{"formula": "Al1 Ga2 La1 Pd1", "sg": "R-3m", "xc": "ML-r2SCAN", "smallest eigenvalue of the unscreened plasma frequency tensor [eV]": 4.06}
{"formula": "Cu8 Ga1 Mg8 Sn7", "sg": "F-43m", "xc": "ML-r2SCAN", "smallest eigenvalue of the unscreened plasma frequency tensor [eV]": 5.96}
{"formula": "Ga2 Pd3 Y3", "sg": "Cmcm", "xc": "ML-r2SCAN", "smallest eigenvalue of the unscreened plasma frequency tensor [eV]": 2.23}
{"formula": "Ba1 Pd3 Pt13 Sr2", "sg": "P-3m1", "xc": "ML-r2SCAN", "smallest eigenvalue of the unscreened plasma frequency tensor [eV]": 2.19}
{"formula": "In2 Mg3 Pt2 Sn1", "sg": "Cm", "xc": "ML-r2SCAN", "smallest eigenvalue of the unscreened plasma frequency tensor [eV]": 4.12}
{"formula": "Mg1 Rh2 Sc7", "sg": "Cmmm", "xc": "ML-r2SCAN+rVV10", "smallest eigenvalue of the unscreened plasma frequency tensor [eV]": 1.59}
{"formula": "PdInBi6", "sg": "R-3", "xc": "ML-r2SCAN+rVV10", "smallest eigenvalue of the unscreened plasma frequency tensor [eV]": 4.56}
{"formula": "Sb5As4Te", "sg": "C2/m", "xc": "ML-r2SCAN+rVV10", "smallest eigenvalue of the unscreened plasma frequency tensor [eV]": 5.41}
{"formula": "Mg1 Sc3 V3 Zn9", "sg": "P4mm", "xc": "ML-r2SCAN", "smallest eigenvalue of the unscreened plasma frequency tensor [eV]": 1.55}
{"formula": "Au2 Co4 Ni3", "sg": "C2/m", "xc": "ML-r2SCAN", "smallest eigenvalue of the unscreened plasma frequency tensor [eV]": 5.28}
{"formula": "Ga3 Pd2 Pt1", "sg": "P4/mmm", "xc": "ML-r2SCAN", "smallest eigenvalue of the unscreened plasma frequency tensor [eV]": 6.77}
{"formula": "ScTi6Zn3Cu3W", "sg": "Cmcm", "xc": "ML-r2SCAN", "smallest eigenvalue of the unscreened plasma frequency tensor [eV]": 1.65}
{"formula": "Fe1 Ga1 Rh6", "sg": "C2/m", "xc": "ML-r2SCAN", "smallest eigenvalue of the unscreened plasma frequency tensor [eV]": 2.57}
{"formula": "LaRuAs", "sg": "P4/nmm", "xc": "ML-r2SCAN+rVV10", "smallest eigenvalue of the unscreened plasma frequency tensor [eV]": 2.07}
{"formula": "Al1 In2 Pt9", "sg": "P4/mmm", "xc": "ML-r2SCAN", "smallest eigenvalue of the unscreened plasma frequency tensor [eV]": 3.98}
{"formula": "Au1 Ge2 La6 Ru3 Si1", "sg": "P-6m2", "xc": "ML-r2SCAN", "smallest eigenvalue of the unscreened plasma frequency tensor [eV]": 1.66}
{"formula": "ZrBiAs", "sg": "Cmcm", "xc": "ML-r2SCAN+rVV10", "smallest eigenvalue of the unscreened plasma frequency tensor [eV]": 1.87}
{"formula": "Al1 Ga1 Na3", "sg": "Pmmn", "xc": "ML-r2SCAN", "smallest eigenvalue of the unscreened plasma frequency tensor [eV]": 1.91}
{"formula": "Sr2SnGeN", "sg": "P21/m", "xc": "ML-r2SCAN+rVV10", "smallest eigenvalue of the unscreened plasma frequency tensor [eV]": 0.87}
{"formula": "B2 Pd2 Rh3", "sg": "C2/m", "xc": "ML-r2SCAN", "smallest eigenvalue of the unscreened plasma frequency tensor [eV]": 3.66}
{"formula": "Pt2Ni2ZnRh2", "sg": "P-6m2", "xc": "ML-r2SCAN", "smallest eigenvalue of the unscreened plasma frequency tensor [eV]": 3.81}
{"formula": "Br2 N3 Se3 Zr8", "sg": "P-3m1", "xc": "ML-r2SCAN", "smallest eigenvalue of the unscreened plasma frequency tensor [eV]": 1.54}
{"formula": "As1 Mg7", "sg": "R-3m", "xc": "ML-r2SCAN", "smallest eigenvalue of the unscreened plasma frequency tensor [eV]": 5.02}
{"formula": "Cu8 Ga3 Ge9 Sr4", "sg": "Cmcm", "xc": "ML-r2SCAN", "smallest eigenvalue of the unscreened plasma frequency tensor [eV]": 2.05}
{"formula": "Al1 Ga2 La1 Pt4", "sg": "R-3m", "xc": "ML-r2SCAN", "smallest eigenvalue of the unscreened plasma frequency tensor [eV]": 3.27}
{"formula": "Bi1 Cu8 Fe3", "sg": "P3m1", "xc": "ML-r2SCAN", "smallest eigenvalue of the unscreened plasma frequency tensor [eV]": 2.99}
{"formula": "Al1 Fe1 Zn2", "sg": "P4/mmm", "xc": "ML-r2SCAN", "smallest eigenvalue of the unscreened plasma frequency tensor [eV]": 3.57}
{"formula": "As1 B1 Si2", "sg": "C222", "xc": "ML-r2SCAN", "smallest eigenvalue of the unscreened plasma frequency tensor [eV]": 1.05}
{"formula": "Ca2InPaN", "sg": "P4/mmm", "xc": "ML-r2SCAN", "smallest eigenvalue of the unscreened plasma frequency tensor [eV]": 2.21}
{"formula": "La1 Pd1 Pt1 Si2", "sg": "P4/nmm", "xc": "ML-r2SCAN", "smallest eigenvalue of the unscreened plasma frequency tensor [eV]": 2.78}
{"formula": "Mg5Co4Pt", "sg": "P4/mmm", "xc": "ML-r2SCAN", "smallest eigenvalue of the unscreened plasma frequency tensor [eV]": 3.25}
{"formula": "Hg8 Ir7 La8 Ni1", "sg": "P-42c", "xc": "ML-r2SCAN", "smallest eigenvalue of the unscreened plasma frequency tensor [eV]": 2.21}